Machine-learning estimates, not calculations

[estimated HSE06] 4H-silicon carbide in P6_3mc, hexagonal, F(Si)-F(Si) pair: binding energy (> 0 is attractive) for F(Si)^{×} + F(Si)^{•} ⇌ (F(Si)-F(Si))^{•} = 2.28 eV
[ML-predicted HSE06] α-quartz silica, As(Si)-K(i) pair: binding energy (> 0 is attractive) for neutral pair from neutral constituents = 4.86 eV
[ML-predicted r2SCAN] β-gallium(III) oxide, Ge interstitial migration, net charge 0: migration barrier = 0.58 eV
[estimated HSE06] wurtzite gallium nitride in P6_3mc, hexagonal, Sn(Ga)-Cl(i) pair (remark: shallow levels aren't counted): charge-state transition level (0/+) referenced to the VBM = 1.95 eV
[ML-HSE06] baddeleyite-type hafnia, Ni(Hf)-Mn(i) pair (remark: shallow levels aren't counted): charge-state transition level (3-/2-) referenced to the VBM = 4.8 eV
[ML-estimated HSE06] zircon-type hafnium silicate, O-vacancy-assisted migration of O-site P, singly negative: migration barrier = 4.05 eV
[estimated HSE06] 2H-molybdenum disulphide, C(i)-H(i) pair (remark: shallow levels aren't counted): charge-state transition level (-/0) referenced to the VBM = 1.2 eV
[surrogate HSE06] wurtzite aluminum nitride, B(Al)-Na(Al) pair: binding energy (> 0 is attractive) for B(Al)^{•} + Na(Al)^{•} ⇌ (B(Al)-Na(Al))^{••} = 0.64 eV
[ML-HSE06] HfZrO4 in Pc, La on Zr's site next to Zn on Hf's site, an ordered alloy (remark: shallow levels aren't counted): charge-state transition level (0/+) referenced to the VBM = 0.57 eV
[ML-estimated HSE06] θ-Al2O3 in C2/m, interstitial Be next to interstitial N: binding energy (> 0 is attractive) for Be(i)^{••} + N(i)′ ⇌ (Be(i)-N(i))^{•} = 2.35 eV